ML-r2SCAN+U predicts that the (0 1 0) surface of bismuth manganese zirconium oxide Bi2MnZrO6 (Pc, #7) has a valence band maximum below the vacuum level of 5.0 eV.

ML-r2SCAN predicts that the (0001) surface of Sc18W2PoO36 (P-3) has a valence band maximum below the vacuum level of 6.9 eV.

ML-r2SCAN gives the (1 1 1) surface of thallium silver gallium fluoride Tl2AgGaF6 (Fm-3m, #225) a valence band maximum below the vacuum level of 5.9 eV.

ML-r2SCAN+rVV10 gives the (1 1 2) surface of neodymium chromium selenide NdCrSe3 (Pnma, #62) (remark: 4f levels left out) a valence band maximum below the vacuum level of 5.3 eV.

ML-r2SCAN+rVV10 predicts that the (21-31) surface of rubidium protactinium oxide RbPaO3 (R-3, #148) has a valence band maximum below the vacuum level of 4.6 eV.

ML-r2SCAN predicts that the (10-10) surface of samarium iron aluminum sulfide Sm3FeAlS7 (P63, #173) (remark: 4f levels left out) has a valence band maximum below the vacuum level of 4.9 eV.

ML-r2SCAN+rVV10 gives the (1 0 0) surface of Ag2SiTeS2 (Cmc21, #36) a valence band maximum below the vacuum level of 5.6 eV.

ML-r2SCAN+rVV10 gives the (1 0 0) surface of magnesium beryllium selenide MgBe2Se3 (Cmc21, #36) a valence band maximum below the vacuum level of 6.6 eV.

ML-r2SCAN+rVV10 gives the (0 0 1) surface of antimony phosphate (P21/m, #11) a valence band maximum below the vacuum level of 6.6 eV.

ML-r2SCAN predicts that the (1 0 1) surface of Pb2SeBr6 (I4/m, #87) has a valence band maximum below the vacuum level of 6.9 eV.

ML-r2SCAN predicts that the (1 1 1) surface of rubidium tantalum nitride RbTaN2 (Fd-3m, #227) has a valence band maximum below the vacuum level of 2.7 eV.

ML-r2SCAN gives the (0 1 0) surface of ordered Ba2I0.25Cl1.75O (Ibam, #72) a valence band maximum below the vacuum level of 5.1 eV.

ML-r2SCAN+rVV10 gives the (0 1 0) surface of barium zinc selenide Ba2ZnSe3 (Cmc21, #36) a valence band maximum below the vacuum level of 4.2 eV.

ML-r2SCAN+rVV10 predicts that the (01-12) surface of bismuth gold sulfide BiAuS2 (P3121, #152) has a valence band maximum below the vacuum level of 5.4 eV.

ML-r2SCAN gives the (2 -1 1) surface of CsRbVAgS4 (P-1, #2) a valence band maximum below the vacuum level of 4.7 eV.

ML-r2SCAN+rVV10 predicts that the (100) surface of RbO3 (Aea2) has a valence band maximum below the vacuum level of 4.6 eV.

ML-r2SCAN+U predicts that the (100) surface of LaMoO3 (Pnma) has a valence band maximum below the vacuum level of 4.2 eV.

ML-r2SCAN+rVV10 gives the (2 1 0) surface of Be2Al2Te2Se3 (Pmc21, #26) a valence band maximum below the vacuum level of 6.0 eV.

ML-r2SCAN+rVV10 predicts that the (11-20) surface of CsRbLi2PoH2Pt (R3m) has a valence band maximum below the vacuum level of 3.2 eV.

ML-r2SCAN+rVV10 predicts that the (10-11) surface of ordered Cs0.75Li0.25F (R-3c, #167) has a valence band maximum below the vacuum level of 5.4 eV.

ML-r2SCAN gives the (1 0 0) surface of calcium orthostannate (Cmce, #64) a valence band maximum below the vacuum level of 5.0 eV.

ML-r2SCAN+rVV10 gives the (011) surface of BiSbBr8 (P2) a valence band maximum below the vacuum level of 7.3 eV.

ML-r2SCAN gives the (11-20) surface of CdTl4P4Se (R3m) a valence band maximum below the vacuum level of 4.9 eV.

ML-r2SCAN gives the (0001) surface of AgSc(TeO3)2 (R-3c, #167) a valence band maximum below the vacuum level of 5.4 eV.

ML-r2SCAN+rVV10 gives the (1 1 0) surface of tin tantalum oxide Sn2Ta2O7 (Cmc21, #36) a valence band maximum below the vacuum level of 5.9 eV.

ML-r2SCAN gives the (201) surface of RbLa2F7 (C2) a valence band maximum below the vacuum level of 8.0 eV.

ML-r2SCAN predicts that the (1 0 -1) surface of YGeBO5 (C2/c, #15) has a valence band maximum below the vacuum level of 7.0 eV.

ML-r2SCAN+rVV10 gives the (1 0 0) surface of potassium hafnium oxide K2HfO3 (Cmcm, #63) a valence band maximum below the vacuum level of 3.8 eV.

ML-r2SCAN gives the (1 0 0) surface of iron gallium oxide Fe2Ga4O9 (C2/m, #12) a valence band maximum below the vacuum level of 6.4 eV.

ML-r2SCAN+rVV10 gives the (001) surface of Sb3PO6 (P21) a valence band maximum below the vacuum level of 6.1 eV.

ML-r2SCAN gives the (100) surface of Sr2RhH5 (I4mm) a valence band maximum below the vacuum level of 3.2 eV.

ML-r2SCAN+rVV10 gives the (0 1 1) surface of lithium iron bromide LiFeBr4 (P21/c, #14) a valence band maximum below the vacuum level of 7.2 eV.